{"compound": "LaTaO4(011) contacted by V(110)", "method": "ML-r2SCAN+rVV10 with HSE06 band edges", "remark": "this method failed a lab check", "φ_Bn [eV]": 0.67}
{"compound": "Cu2SiS3(010) contacted by LaSe(100)", "method": "ML-r2SCAN+rVV10 with HSE06 band edges", "remark": "this method failed a lab check", "φ_Bn [eV]": 1.10}
{"compound": "c-BN(110) contacted by Hf(0001)", "method": "ML-r2SCAN+rVV10 with HSE06 band edges", "remark": "this method failed a lab check", "φ_Bn [eV]": 3.08}
{"compound": "P63/mmc Sr(10-10) on I-42d SiO2(001)", "method": "ML-r2SCAN+rVV10 with HSE06 band edges", "remark": "this method failed a lab check", "φ_Bn [eV]": 1.55}
{"compound": "Fm-3m Cu(111) on R-3m SrCN2(11-20)", "method": "ML-r2SCAN+rVV10 with HSE06 band edges", "remark": "this method failed a lab check", "φ_Bn [eV]": 2.10}
{"compound": "Sc2S3(001) contacted by ZrSi(001)", "method": "ML-r2SCAN+rVV10 with HSE06 band edges", "remark": "this method failed a lab check", "φ_Bn [eV]": 0.24}
{"compound": "AgAlO2(10-10) contacted by Ag2F(10-10)", "method": "ML-r2SCAN+rVV10 with HSE06 band edges", "remark": "this method failed a lab check", "φ_Bn [eV]": 1.40}
{"compound": "Ba2HfS4(001) contacted by Pd2Si(10-10)", "method": "ML-r2SCAN+rVV10 with HSE06 band edges", "remark": "this method failed a lab check", "φ_Bn [eV]": -0.38}